Approximate values from a learned model for materials that may not exist (not calculations)

Calculations on Co3Re4(010) (Pmn21, no. 31) with ML-r2SCAN yield a WF of 4.86 eV.

With an ML model of the study of a defect (r²SCAN, against HSE06's band edges), we obtain for interstitial Cl in Mg3WO6 (Ia-3) (remark: further charges may be stable) a defect formation energy at mid-gap under the most favorable growth conditions of 4.98 eV.

With ML-DD-RSH-CAM, we obtain for a substitutional Fe impurity at the In site in In2Se2S (I41md, no. 109) (remark: further charges may be stable) a (0/1+) defect level above the top of the valence band of 0.01 eV.

Calculations on C15H9ClN2O (P-1, no. 2) with ML-r²SCAN+rVV10 yield an estimated band gap of 2.40 eV.

Calculations on amorphous Zr49Nb33Cu18 oxide with ML-r²SCAN+rVV10 (remark: a learned potential made the glass) yield a Young's modulus E of 107 GPa.

With ML-r2SCAN, we obtain for Sc3MgGa2 (P4/mmm, no. 123) a ΔH_f of -0.46 eV atom⁻¹.

With ML-r²SCAN with HSE06 band edges, we obtain for the Ta2AlC/4H-SiC(0001) interface (remark: this method failed a lab check) an n-type barrier height of 0.20 eV.

Calculations on AmNbO2(TeO3)2(110) (Cmce, no. 64) (from the bulk band edges) with ML-r2SCAN yield a valence band maximum below the vacuum level of 5.17 eV.

With ML-r²SCAN+U+rVV10, we obtain for PdTi16V7O40(120) (P-1, no. 2) (from the bulk band edges) a valence band maximum below the vacuum level of 4.74 eV.

Calculations on monolayer Bi2Se3 on Cu(110) with ML-r²SCAN+rVV10 yield an unrelaxed work of separation W_sep of 1.64 J m-2.

With ML-r2SCAN, we obtain for crystalline MoOsC2 on amorphous HfO2 with 7 O/nm² between them (remark: a learned potential made the glass) an unrelaxed work of separation of 2.58 J m-2.

Calculations on a substitutional Co impurity at the Ga site in GaAl7O12 (R-3, no. 148) with ML-DD-RSH-CAM (remark: further charges may be stable) yield a (1-/0) defect level above the top of the valence band of 4.04 eV.

With ML-r2SCAN, we obtain for Pd2In2Ga (C2/m, no. 12) a ΔH_f of -0.50 eV atom⁻¹.

With ML-r²SCAN+rVV10 with HSE06 band edges, we obtain for a LiCl(100)/NaTmS2(10-14) heterostructure (remark: 4f levels left out) a valence band lineup (LiCl measured from NaTmS2) of -2.30 eV.

Calculations on the (201) surface of K3Ta2S11 (C2/c) with ML-r²SCAN+rVV10 yield an E_surf of 0.21 J m-2.

Calculations on Sr3LaP3PtSe3S (P213) with ML-r²SCAN+rVV10 yield a ΔH_f of -1.60 eV atom⁻¹.

Calculations on Hf6TiV2As3C6 (R-3m, no. 166) with ML-r2SCAN yield a ħω_p of 2.60 eV.

With ML-r2SCAN, we obtain for CsRbCoI4 (P21/m) a r2SCAN electronic dielectric constant of 3.39.

With ML-r2SCAN, we obtain for glassy silicon-nitrogen-hydrogen (36 at.% Si, 31 at.% N and 33 at.% H, density 2.170 g/cm³) (remark: a learned potential made the glass) a low-frequency dielectric constant of 6.51.

With ML-HSE06 + spin-orbit coupling, we obtain for the In0.3125Ga0.6875As0.6875P0.3125/Al0.625Ga0.375As0.875Sb0.125 interface, strained to Ge (001) (remark: this method failed a lab check) a valence band lineup (In0.3125Ga0.6875As0.6875P0.3125 measured from Al0.625Ga0.375As0.875Sb0.125) of 0.05 eV.

With ML-r²SCAN+rVV10 with HSE06 band edges, we obtain for a substitutional F impurity at the Se site in Bi2Se2S (R3m, no. 160) (under the most favorable growth conditions for the defect) (remark: further charges may be stable) a midgap formation energy of 0.34 eV.

Calculations on an YCuS2(100)/MgSiN2(010) heterostructure with ML-r²SCAN+rVV10 with HSE06 band edges yield a valence band lineup (YCuS2 measured from MgSiN2) of 1.29 eV.

Calculations on Zn2Sn2As3P (C2) with ML-r²SCAN+rVV10 yield a Tr(κ_L)/3 of the isotopically pure material at room temperature (BTE, r2SCAN functional) of 19.3 W/(m K).

With ML-r2SCAN, we obtain for Sr4Ga2O7 (P21/c) (at 300 K) an isotopically pure lattice thermal conductivity of 1.30 W/(m K).

With ML-r2SCAN, we obtain for Ti2FeNi4 (I4/m, no. 87) a modulus of elasticity in shear of 64 GPa.

With ML-r2SCAN, we obtain for a single scandium impurity atom in Ti (titanium) (P63/mmc, no. 194) a heat of solution with respect to the pure elemental solute of 0.44 eV.

Calculations on an Ar(100)/rhombohedral Al2O3(11-23) junction with ML-r²SCAN+rVV10 (remark: this method failed a lab check) yield a separation work of 0.22 J m-2.

With ML-r²SCAN+rVV10 with HSE06 band edges, we obtain for a XeF4(10-2)/Bi2GeTe4(0001) heterostructure a valence band lineup (XeF4 measured from Bi2GeTe4) of -4.10 eV.

With ML-r²SCAN+rVV10, we obtain for SrLiSiAgS4(010) (I222, no. 23) a valence band maximum below the vacuum level of 5.61 eV.

With ML-r2SCAN, we obtain for SrPd(CO2)4·H2O (P21/c, no. 14) a ΔH_f of -1.44 eV atom⁻¹.

With ML-r²SCAN+rVV10 with HSE06 band edges, we obtain for monolayer GaTe on Sb(0001) (remark: this method failed a lab check) an n-type barrier height of 0.53 eV.

Calculations on Nb8SiGe2C2S (P-31c, no. 163) with ML-HSE06 yield an estimated band gap of 0.00 eV.